- monoclinic Cu15Ni2Pt2 (space group C2, no. 5): ML-r2SCAN reflectance (550 nm) 65.2 %
- tetragonal Hf5Co5B5Ru6Pt4 (space group P4/mmm, no. 123): ML-r2SCAN reflectance (550 nm) 52.3 %
- AgNaGe2Te4 (space group Fmm2): ML-r2SCAN+rVV10 reflectance (550 nm) 32.1 %
- tetragonal ordered Zr0.5Ti0.5Rh (space group P4/mmm, no. 123): ML-r2SCAN reflectance (550 nm) 51.3 %